Properties predicted by machine learning for possibly hypothetical materials (not first-principles results):

TiSnSe4 [C2/m] | ML-r²SCAN+rVV10 | plasma frequency 1.2 eV
trigonal titanium disulfide (0001) covered by tetragonal niobium arsenide (101) | ML-r²SCAN+rVV10 with HSE06 band edges (remark: this method failed a lab check) | electron barrier 0.2 eV
K3Na3Ti2SnO9 [P1] | ML-r2SCAN | mean electron mass 0.6 m_e
Co2SiGe4P3Pd2 [C2/m] | ML-LDA | shear modulus 70 GPa
tetragonal Ba2Nb5O9(001)/hexagonal tungsten diselenide (0001) | ML-r²SCAN+rVV10 (remark: this method failed a lab check) | work of separation 0.7 J/m²
Ge6ON2 [P-31m], (0001) facet | ML-r2SCAN | work function 5.2 eV
CaLaMg2 [Fm-3m] | ML-r2SCAN | plasma frequency 3.4 eV
interface between copper dialuminide and silicon(110) | ML-r²SCAN with HSE06 band edges (remark: this method failed a lab check) | electron barrier 0.6 eV
Sc3Al6Ag4Rh3Au5 [Pmmm] | ML-r2SCAN | bulk modulus 131 GPa
niobium monoboride (010) with a rhenium(0001) overlayer | ML-r²SCAN+rVV10 (remark: this method failed a lab check) | work of separation 4.9 J/m²
sodium fluoride (001) with a silver(001) overlayer | ML-r²SCAN+rVV10 (remark: this method failed a lab check) | work of separation 0.4 J/m²
RbLi2AsSe3S [Cm] | ML-r²SCAN+rVV10 | energy of formation -0.9 eV/atom